ML estimates for real and hypothetical materials.

Si(111) contacted by ErPt3 by ML-r²SCAN with HSE06 band edges (remark: this method failed a lab check; 4f levels left out) -> electron barrier 0.66 eV
CdTe(001) contacted by NbIr by ML-r²SCAN with HSE06 band edges (remark: this method failed a lab check) -> electron barrier 0.53 eV
Ga2AsP(110) contacted by Rh2Si by ML-r²SCAN with HSE06 band edges (remark: this method failed a lab check) -> electron barrier 1.02 eV
Ga2AsSb(110) contacted by Nb3Pt by ML-r²SCAN with HSE06 band edges (remark: this method failed a lab check) -> electron barrier 0.11 eV
6H-SiC(000-1) contacted by LaTe by ML-r²SCAN with HSE06 band edges (remark: this method failed a lab check) -> electron barrier 2.40 eV
PdSn3 on ZnS(001) by ML-r²SCAN with HSE06 band edges (remark: this method failed a lab check) -> electron barrier 1.48 eV
InGaAs2(001) contacted by CrSi by ML-r²SCAN with HSE06 band edges (remark: this method failed a lab check) -> electron barrier -0.07 eV
GaN(10-10) contacted by Sc3FeC4 by ML-r²SCAN with HSE06 band edges (remark: this method failed a lab check) -> electron barrier 1.07 eV
H-terminated diamond(110) contacted by Y by ML-r²SCAN with HSE06 band edges (remark: this method failed a lab check) -> electron barrier 4.07 eV
GaN(0001) contacted by VSb2 by ML-r²SCAN with HSE06 band edges (remark: this method failed a lab check) -> electron barrier 0.59 eV
TiGa3 on Si(001), with segregated Y by ML-r²SCAN with HSE06 band edges (remark: this method failed a lab check) -> electron barrier 0.26 eV
β-Ga2O3(010) contacted by Ta2B by ML-r²SCAN with HSE06 band edges (remark: this method failed a lab check) -> electron barrier 0.28 eV